glassy In₂O₃-SnO₂-GeO₂ (molar ratio 24.2:42.2:33.5) by ML-r2SCAN+rVV10 (remark: a learned potential made the glass) → formation energy -1.76 eV/atom